Machine-learning estimates for possibly hypothetical materials:

Formula & Symmetry & System & Method & Remark & Result \\
\hline
amorphous Si36Te55Se9 & - & - & ML-r²SCAN+rVV10 & a learned potential made the glass & density 4.15 g/cm³ \\
RbAgW$_2$O$_6$ & P4/mmm, tetragonal & - & ML-r2SCAN & - & predicted band gap 0.00 eV \\
Ga$_{13}$Ge$_2$Ru$_3$W$_2$ & C2/c, monoclinic & - & ML-r2SCAN & - & predicted band gap 0.00 eV \\
Sr$_2$OBr$_2$ & Ibam, orthorhombic & - & ML-r²SCAN, averaged at 300 K, over all directions & - & mean hole mass 3.6 mₑ \\
Rb7In7Te14S & R3 & - & ML-r²SCAN+rVV10 & - & shear modulus 8.0 GPa \\
Fe$_7$Si & Pm$\bar{3}$, cubic & - & ML-r2SCAN & - & shear modulus 77 GPa \\
Sb$_{15}$P$_{25}$Se$_{60}$ glass (at.%) & - & - & ML-r²SCAN+D3 & a learned potential made the glass & predicted gap without tail states 1.58 eV \\
interface of K$_x$Na$_{1-x}$TaO$_3$ (x = 0.5) with K$_{0.5}$Ag$_{0.5}$Ta$_{0.75}$Sb$_{0.25}$O$_3$, strained to SrTiO$_3$ (001) & - & - & an ML model of a dielectric-dependent hybrid with spin–orbit coupling & this method failed a lab check & electron barrier from the first layer into the second 0.09 eV \\
(ZrO$_2$)$_{0.78}$(La$_2$O$_3$)$_{0.195}$(Ta$_2$O$_5$)$_{0.024}$ glass & - & - & ML-r²SCAN+rVV10 & a learned potential made the glass & formation energy -3.69 eV/atom \\
Zn2SnSiP4 & I-4 & Al on Sn's site & ML-r²SCAN with HSE06 band edges & further charges may be stable & transition level above valence band (0/-1) 0.02 eV \\
Mn in Ag at 600 K & - & - & ML-r2SCAN & - & free energy of segregation to grain boundaries -0.01 eV \\
Ca$_2$NF & Fd$\bar{3}$m, cubic & Al at the F position (Al$_\text{F}$) & ML-r²SCAN with HSE06 band edges & further charges may be stable & transition level above valence band (0/-1) 1.36 eV \\